{"compound": "CsHo₂NaO₁₆W₄", "space_group": "P2₁2₁2₁, orthorhombic", "method": "ML-r²SCAN shifted to the HSE06 gap", "ideal solar cell efficiency for a 0.5 μm thick absorber with direct absorption only [%]": 0.0}